Calculated results with some random noise added

At the approximate HSE06 level, a Sc–C defect pair (Sc_Si–C_Si) in 4H-SiC shows a pairing energy (positive if bound) for C_Si⁰ + Sc_Si¹⁻ ⇌ (C_Si-Sc_Si)¹⁻ of 0.26 eV. According to approximate HSE06, a Cu–Lu defect pair (Cu_i–Lu_Hf) in monoclinic HfO2 (P21/c) has a pairing energy (positive if bound) for Lu_Hf¹⁻ + Cu_i²⁺ ⇌ (Lu_Hf-Cu_i)¹⁺ of 0.4 eV. According to approximate HSE06, a Ga–In defect pair (Ga_i–In_Ga) in β-Ga2O3 has a pairing energy (positive if bound) for In_Ga⁰ + Ga_i³⁺ ⇌ (In_Ga-Ga_i)³⁺ of -0.18 eV. According to approximate HSE06, a Sn–Pt defect pair (Sn_Si–Pt_Si) in diamond cubic Si has a pairing energy (positive if bound) for Pt_Si¹⁺ + Sn_Si⁰ ⇌ (Pt_Si-Sn_Si)¹⁺ of 0.02 eV. According to approximate HSE06, P on Si's site next to P on Si's site in ZrSiO4 (I41/amd) (remark: some electrons of P_Si–P_Si(-4) may be the host's own; P_Si–P_Si(-4) may not be converged; some electrons of P_Si(-3) may be the host's own) has a pairing energy (positive if bound) for P_Si³⁻ + P_Si¹⁻ ⇌ (P_Si-P_Si)⁴⁻ of 0.03 eV. According to approximate HSE06, a Cl–Cl defect pair (Cl_O–Cl_O) in α-Al2O3 has a pairing energy (positive if bound) for neutral pair from neutral constituents of 2.96 eV. According to approximate HSE06, a Li–In defect pair (Li_Ga–In_Ga) in wurtzite GaN has a pairing energy (positive if bound) for In_Ga⁰ + Li_Ga¹⁺ ⇌ (In_Ga-Li_Ga)¹⁺ of 0.01 eV. According to approximate HSE06, a Li–Hf defect pair (Li_Al–Hf_Al) in wurtzite AlN (remark: at or just beyond a band edge in HSE06) has a (1-/2-) defect level below the bottom of the conduction band of -0.23 eV.